monolayer PdSe2 on NbC(100) by ML-r2SCAN+rVV10 → W_ad (unrelaxed) 1.24 J/m^2
1L GaTe on a RhTe2 electrode by ML-r2SCAN+rVV10 → W_ad (unrelaxed) 0.28 J/m^2